Estimates only: a machine-learned model predicted what each named method would give, and no value below is a calculation or measurement. Some random noise has been added.

What does surrogate r2SCAN give for the segregation energy per atom (most stable interface position minus a position inside the semiconductor) of Al on a host lattice site sitting between the Sc₃Si₅ film and the SiGe(100) surface (remark: an idealized interface)? about -0.89 eV.
The neutral-interstitial binding energy obtained with surrogate HSE06 for an interstitial Ru atom held at the vacancy-dopant cluster In4V in elemental silicon-I is 1.3 eV.
Entry for a vacancy of O next to interstitial Ni in Cu2O (Pn-3m): surrogate HSE06 association energy for neutral pair from neutral constituents (> 0 is attractive) = 1.53 eV.
The surrogate HSE06 prediction for the total association energy (energy released when the vacancy and all dopants come together, all species neutral) of a single MgP3V defect in diamond cubic Si (Fd-3m) is 7.4 eV.
Result for a single Cd atom replacing Te and the As_Mo substitutional defect in adjacent positions in the single-layer MoTe₂ lattice, surrogate HSE06 level, pair binding energy (energy of the isolated neutral defects minus that of the neutral pair): 1.9 eV.
Next is Mg substituting for Si at the interface between PtGe (MnP type) and Si(111) (remark: an idealized interface), where surrogate r2SCAN puts the dopant segregation energy at -2.5 eV.
The E_b (neutral defects, energy cost of separating the pair) for interstitial scandium next to a lithium atom occupying an indium lattice site in zinc-blende indium(III) phosphide, according to surrogate HSE06, is 2.80 eV.
In the case of the In–Ti complex (In_{Ge}–Ti_{i}) in diamond-cubic germanium, the binding energy (positive if they attract) (between neutral defects) from surrogate HSE06 is 1.5 eV.
Surrogate HSE06 puts the complex binding energy (> 0 is attractive) for neutral pair from neutral constituents for a defect pair of an Y-on-Be substitution and a F-on-O substitution in wurtzite BeO (P6₃mc) at about 1.1 eV.
